Estimated by a model fitted to DFT

surrogate HSE06 run on monoclinic HfO2, single Nb atom replacing Hf and the Cu_i defect side by side finished: energy gain upon Nb_Hf(0) + Cu_i(+1) → Nb_Hf–Cu_i(+1) = 0.32 eV
estimated HSE06 run on germanium, Be replacing a Ge atom paired with a Li atom at an interstitial site finished: energy released by the reaction Be_Ge(-2) + Li_i(+1) → Be_Ge–Li_i(-1) = 0.65 eV